Machine-learning estimates for materials that may not exist (not calculations):

ML-DFT (r2SCAN) run on hexagonal CuSnZr (P-62c, #190), pair of Cu_Sn and Sn_Cu antisite defects, charge: 0 finished: close anti-site pair energy = 1.58 eV
ML-DFT (r2SCAN) run on monoclinic La4Zn (P21/c, #14), pair of La_Zn and Zn_La antisite defects, charge: 0 finished: close anti-site pair energy = 1.38 eV
ML-DFT (r2SCAN) run on Ca2AgGe3 (Fmmm), Ag and Ge on each other's sites, charge: 0 finished: close anti-site pair energy = 0.79 eV
ML-DFT (r2SCAN) run on Gd2RuAu (I4/mmm), Au and Ru on each other's sites, charge: 0 finished: close anti-site pair energy = 0.21 eV
ML-DFT (r2SCAN) run on rhombohedral AlBiO18Sc6Sr6 (R-3, #148), pair of Bi_Sr and Sr_Bi antisite defects, charge: 0 finished: close anti-site pair energy = 0.77 eV
ML-DFT (r2SCAN) run on Th8Re6Mo3Pt3C8Se6 (R3m), C and Mo on each other's sites, charge: 0 finished: close anti-site pair energy = 5.37 eV
ML-r2SCAN+rVV10 run on orthorhombic ordered KI0.25Cl0.75 (Cmmm, #65), pair of Cl_I and I_Cl antisite defects, charge: 0 finished: close anti-site pair energy = -0.17 eV
ML-DFT (r2SCAN) run on tetragonal Pt3Si4VY2 (P-4m2, #115), Pt–V exchange defect, charge: 0 finished: close anti-site pair energy = 0.50 eV
ML-DFT (r2SCAN) run on FeCo6Ga5 (Cmmm), Ga and Fe on each other's sites, charge: 0 finished: close anti-site pair energy = 0.04 eV
ML-DFT (r2SCAN) run on Al3Ga2As5 (C2221), As and Al on each other's sites, charge: 0 finished: close anti-site pair energy = 2.71 eV
ML-r2SCAN+rVV10 run on monoclinic ordered Cs0.5Rb0.5NH2 (Pm, #6), pair of H_Rb and Rb_H antisite defects, charge: 0 finished: close anti-site pair energy = 1.81 eV
ML-DFT (r2SCAN) run on Tc2OsC (P-6m2), Os and C on each other's sites, charge: 0 finished: close anti-site pair energy = 2.60 eV
ML-DFT (r2SCAN) run on trigonal In2O9Sc4 (P-3c1, #165), pair of Sc_In and In_Sc antisite defects, charge: 0 finished: close anti-site pair energy = 0.04 eV
ML-DFT (r2SCAN) run on cubic AlCu6O8 (Fm-3m, #225), pair of Cu_Al and Al_Cu antisite defects, charge: 0 finished: close anti-site pair energy = 1.41 eV
ML-DFT (r2SCAN) run on tetragonal AgBSe2 (I-42d, #122), pair of Ag_B and B_Ag antisite defects, charge: 0 finished: close anti-site pair energy = 2.47 eV
ML-DFT (r2SCAN) run on orthorhombic CuO5Y3 (Pbam, #55), pair of Cu_Y and Y_Cu antisite defects, charge: 0 finished: close anti-site pair energy = 2.02 eV
ML-DFT (r2SCAN) run on orthorhombic O7RuSc2Zr (Pbcn, #60), pair of Sc_Ru and Ru_Sc antisite defects, charge: 0 finished: close anti-site pair energy = 1.01 eV
ML-DFT (r2SCAN) run on Ga2Ru7O6 (C2/m), Ga and Ru on each other's sites, charge: 0 finished: close anti-site pair energy = 2.00 eV
ML-DFT (r2SCAN) run on tetragonal CuGaO3SSr2 (P4/nmm, #129), pair of Ga_Sr and Sr_Ga antisite defects, charge: 0 finished: close anti-site pair energy = 4.36 eV
ML-DFT (r2SCAN) run on hexagonal B2LuNi3 (P6/mmm, #191), pair of Lu_Ni and Ni_Lu antisite defects, charge: 0 finished: close anti-site pair energy = 4.07 eV
ML-DFT (r2SCAN) run on tetragonal Al3C2Hf2Zr3 (I4/mmm, #139), pair of Al_Zr and Zr_Al antisite defects, charge: 0 finished: close anti-site pair energy = 2.60 eV
ML-DFT (r2SCAN) run on Sr5Sn2As (I4/mcm), Sr and As on each other's sites, charge: 0 finished: close anti-site pair energy = 4.02 eV
ML-r2SCAN+rVV10 run on cubic Ni3Sb4Ti3 (I-43d, #220), pair of Ni_Ti and Ti_Ni antisite defects, charge: 0 finished: close anti-site pair energy = 2.66 eV
ML-r2SCAN+U run on Zn2WO4 (P4122), Zn and W on each other's sites, charge: 0 finished: close anti-site pair energy = 1.66 eV
ML-r2SCAN+rVV10 run on hexagonal HfLa3Sb5 (P63/mcm, #193), pair of La_Hf and Hf_La antisite defects, charge: 0 finished: close anti-site pair energy = 2.77 eV
ML-DFT (r2SCAN) run on monoclinic Bi2O6Se (Pc, #7), pair of Bi_Se and Se_Bi antisite defects, charge: 0 finished: close anti-site pair energy = 2.22 eV
ML-DFT (r2SCAN) run on tetragonal Au3GaPd12 (P4/mmm, #123), pair of Pd_Au and Au_Pd antisite defects, charge: 0 finished: close anti-site pair energy = 0.09 eV
ML-DFT (r2SCAN) run on monoclinic SeTa2 (C2/m, #12), pair of Ta_Se and Se_Ta antisite defects, charge: 0 finished: close anti-site pair energy = 3.24 eV
ML-DFT (r2SCAN) run on monoclinic CuSe2V (P21/m, #11), Cu–V exchange defect, charge: 0 finished: close anti-site pair energy = 1.39 eV
ML-DFT (r2SCAN) run on AgPdZn (Cmcm), Pd and Zn on each other's sites, charge: 0 finished: close anti-site pair energy = 0.70 eV
ML-r2SCAN+rVV10 run on monoclinic ordered GdBr0.75Cl0.25O (Pc, #7), pair of Cl_O and O_Cl antisite defects, charge: 0 finished: close anti-site pair energy = 2.99 eV
ML-r2SCAN+rVV10 run on InAlSb2 (P-4m2), Al and In on each other's sites, charge: 0 finished: close anti-site pair energy = -0.03 eV